Machine-learning estimates, not calculations

tetragonal TiH2(112) deposited on SnSe(100) [Pnma]; surrogate r2SCAN+rVV10 (remark: this method failed a lab check: work of separation); work of separation: 0.93 J/m²
Pm-3m SmRh(100) on I4/mcm Ta5Si3(110); surrogate r2SCAN+rVV10; work of separation: 5.01 J/m²
Pmmn Cu3Ge(001) on Cmcm Y3Ge4(001); surrogate r2SCAN+rVV10; work of separation: 2.13 J/m²
L12 VIr3(111) deposited on trigonal SrMg2N2(0001); surrogate r2SCAN+rVV10 (remark: this method failed a lab check: work of separation); work of separation: 2.15 J/m²
TeO2(101) (paratellurite type) covered by Re(0001); surrogate r2SCAN+rVV10 (remark: this method failed a lab check: a work of adhesion's change between two substrates); work of separation: 1.59 J/m²
R-3m CuGaO2(01-12) on Fm-3m BaSe(100); surrogate r2SCAN+rVV10; work of separation: 0.6 J/m²
rutile RuO2(110) deposited on tetragonal InGaSb2(112) [zincblende (110)]; surrogate r2SCAN+rVV10 (remark: this method failed a lab check: work of separation); work of separation: 1.41 J/m²
hexagonal NbB2(0001) deposited on C15 LuIr2(111); surrogate r2SCAN+rVV10; work of separation: 6.07 J/m²
tetragonal CoPt(001) deposited on orthorhombic Cu3Ge(100); surrogate r2SCAN+rVV10; work of separation: 3.68 J/m²
Zr-terminated Zr2SnC(0001) (211 MAX type) covered by Co(0001); surrogate r2SCAN+rVV10 (remark: this method has passed no lab check, and failed one on pairs that react); work of separation: 4.59 J/m²
cubic CsBr(110) deposited on tetragonal Cu2ZnGeSe4(101); surrogate r2SCAN+rVV10; work of separation: 0.34 J/m²
hexagonal Ti(10-10) deposited on tetragonal HfH2(101); surrogate r2SCAN+rVV10; work of separation: 3.4 J/m²
cubic CsF(100) deposited on pyrite-type RuSe2(100); surrogate r2SCAN+rVV10; work of separation: 0.28 J/m²
fcc Al(111) deposited on bcc Na(100); surrogate r2SCAN+rVV10; work of separation: 0.81 J/m²
anti-ThCr2Si2-type La2BiO2(101) deposited on hexagonal LaGa2(10-12); surrogate r2SCAN+rVV10; work of separation: 1.62 J/m²
tetragonal YSi2(001) deposited on L21 Co2FeAl(110); surrogate r2SCAN+rVV10; work of separation: 3.08 J/m²
hexagonal ScTe(10-13) deposited on cubic CoAl(100); surrogate r2SCAN+rVV10; work of separation: 3.98 J/m²
bcc Cr(100) deposited on cubic CdTe(110); surrogate r2SCAN+rVV10 (remark: this method failed a lab check: work of separation); work of separation: 1.23 J/m²
TiSi2(111) [Fddd] deposited on chalcopyrite AgAlTe2(110); surrogate r2SCAN+rVV10 (remark: this method failed a lab check: work of separation); work of separation: 0.69 J/m²
CsCl-type HoHg(110) deposited on rhombohedral RbLaS2(10-14); surrogate r2SCAN+rVV10 (remark: this method failed a lab check: work of separation); work of separation: 0.99 J/m²
CsCl-type PrHg(111) deposited on rhombohedral GaF3(0001); surrogate r2SCAN+rVV10 (remark: this method failed a lab check: work of separation); work of separation: 2.97 J/m²
rhombohedral LaCuO3(10-14) deposited on tetragonal MoO2(101); surrogate r2SCAN+rVV10; work of separation: 3.08 J/m²
tetragonal TiAl3(001) deposited on trigonal HfS2(0001); surrogate r2SCAN+rVV10 (remark: this method failed a lab check: work of separation); work of separation: 1.18 J/m²
hexagonal Ru2B3(10-10) deposited on cubic InAs(110); surrogate r2SCAN+rVV10 (remark: this method failed a lab check: work of separation); work of separation: 1.62 J/m²
rhombohedral PdCoO2(0001) deposited on cubic CaS(100); surrogate r2SCAN+rVV10 (remark: this method failed a lab check: work of separation); work of separation: 1.99 J/m²
tetragonal BaO2(001) deposited on TiO2(112) [I41/amd]; surrogate r2SCAN+rVV10; work of separation: 0.72 J/m²
P63/mmc Lu(10-11) on Fm-3m PbSe(110); surrogate r2SCAN+rVV10 (remark: this method failed a lab check: work of separation); work of separation: 2.15 J/m²
P6/mmm YCu5(10-10) on I4/m Nb21S8(110); surrogate r2SCAN+rVV10; work of separation: 3.37 J/m²
fcc Co(100) deposited on tetragonal Zr5Te4(110); surrogate r2SCAN+rVV10; work of separation: 1.89 J/m²
cubic RuAl(100) deposited on monoclinic MoO2(010); surrogate r2SCAN+rVV10; work of separation: 2.66 J/m²
trigonal PtSe2(0001) deposited on hexagonal Si3N4(0001); surrogate r2SCAN+rVV10 (remark: this method failed a lab check: work of separation); work of separation: 0.75 J/m²
tetragonal TaAs(001) deposited on hexagonal Nb3S4(11-20); surrogate r2SCAN+rVV10; work of separation: 2.79 J/m²